ML estimates for materials that may not exist (not first-principles results):

With ML-r2SCAN+rVV10, we obtain for Fm-3m Ag(111) on P63mc GaN(0001)B, fit 3 (remark: this method failed a lab check) a work of separation of 1.66 J/m².
With ML-r2SCAN+rVV10, we obtain for the I4/mcm W2B (001)/P21/c ZrO2 (110) interface, lattice match 3 (remark: this method failed a lab check) a work of separation of 2.07 J/m².
Calculations on the Fm-3m AgCl (110)/P63mc ZnO (11-20) interface with ML-r2SCAN+rVV10 (remark: this method failed a lab check) yield a work of separation of 0.93 J/m².
Calculations on the P63/m Nb3Te4 (10-10)/P42/nmc ZrO2 (001) interface with ML-r2SCAN+rVV10 (remark: this method failed a lab check) yield a work of separation of 0.99 J/m².
Calculations on Pm-3n V3Sb(100) on I4/mmm Bi2O2Se(103) with ML-r2SCAN+rVV10 (remark: this method failed a lab check) yield a work of separation of 2.62 J/m².
Calculations on the Fm-3m TiC (100)/Fd-3m ZrW2 (100) interface with ML-r2SCAN+rVV10 (remark: this method failed a lab check) yield a work of separation of 3.89 J/m².
With ML-r2SCAN+rVV10, we obtain for C2/m TaSb2(20-1) on P21/m HfTe3(001) (remark: this method failed a lab check) a work of separation of 0.41 J/m².
With ML-r2SCAN+rVV10, we obtain for C2/m NbAs2(20-1) on F-43m InP(110) (remark: this method failed a lab check) a work of separation of 1.08 J/m².